# Surrogate-model predictions for real and hypothetical materials (not simulated directly)

We ran ML-hybrid DFT (HSE06) on RbZrAsSe (R3m, no. 160) and found that its predicted minimum direct band gap is 1.53 eV. We ran ML-r2SCAN+rVV10 on Rb₂NbBr₆ (Fm3̄m, no. 225) and found that its predicted minimum direct band gap is 0.36 eV. When Ag₂Zn₃O₄ (Pmmm, no. 47) is calculated with ML-hybrid DFT (HSE06), the predicted minimum direct band gap is 1.47 eV. When lanthanum oxide (P31c, no. 159) is calculated with ML-DFT (PBEsol), the predicted minimum direct band gap is 3.61 eV.